Estimated by a model fitted to DFT

Compound, Case, Method, Result
ferroelectric orthorhombic HfO2, complex of a nitrogen dopant on an oxygen site and an interstitial vanadium atom, ML-predicted HSE06, binding energy (positive if they attract) (N_O(-1) + vanadium_i(+1) → N_O–vanadium_i(0)) 0.7 eV
Si-I, Ge occupying one Si site and Pd occupying one Si site side by side, ML-HSE06, binding energy (positive if they attract) (Ge_Si(0) + Pd_Si(-1) → Ge_Si–Pd_Si(-1)) 0.01 eV